Rough figures, taken from calculations and perturbed at random.

Modelling Be in place of Ge or Si at the interface of Si0.5Ge0.5 on Si(111) (1.95×10¹⁴ per cm²) (remark: the alloy is an ordered stand-in) with approximate r2SCAN, one finds that the E_seg (from bulk Si) is about -0.6 eV.
According to approximate HSE06, the metastable (+2/+1) CTL below the CBM for the (F_O–N_O) defect complex in indium gallium zinc oxide (InGaZnO4) (P2/m, ordered alloy) equals 2.84 eV.
The value we adopt for the approximate HSE06 binding energy for neutral pair from neutral constituents (isolated defects minus complex) of the (V_Zn–H_i) defect complex in wurtzite ZnO (P6_3mc) is about 4.49 eV.
Based on approximate r2SCAN+rVV10, the W_sep for the α-SeO2(100)/monoclinic Ta2O5(100) interface is estimated at 0.52 J m⁻².
When the (Ge_Si–N_O) defect complex in α-quartz SiO2 (P3_221) is treated with approximate HSE06, the binding energy for neutral pair from neutral constituents (isolated defects minus complex) is 0.48 eV.
In the approximate r2SCAN+rVV10 description of Al(111)/HfSe2 monolayer, the unrelaxed work of adhesion is about 0.43 J m⁻².
When Cu as an interstitial at the interface of Si0.75Ge0.25 on Si(001) (1.69×10¹⁴ per cm²) (remark: the alloy is an ordered stand-in) is treated with approximate r2SCAN, the energy to move the dopant from the silicon interior to the Si0.75Ge0.25 interior is about 0.1 eV.
The approximate HSE06 result for the (+3/+2) CTL above the VBM of C on O's site next to Ta on Hf's site in monoclinic HfO2 (P21/c) is about 2.9 eV.
Here the binding energy for neutral pair from neutral constituents (isolated defects minus complex) for the (Li_Al–Sc_Al) defect complex in wurtzite AlN (P6_3mc) is given by approximate HSE06 as about 0.00 eV.
When a complex of Au on a lattice site and an interstitial vanadium atom in diamond cubic Si is treated with approximate HSE06, the binding energy for neutral pair from neutral constituents (isolated defects minus complex) is 1.79 eV.
Within the approximate r2SCAN approximation, the (-1/-2) CTL above the VBM for the (Zr_Hf–V_Hf) defect complex in hafnium oxide (HfO2) (Pca2_1) (remark: the host may rearrange around Zr_Hf–v_Hf(-1); Zr_Hf–v_Hf can rearrange into a lower defect) takes the value 1.49 eV.
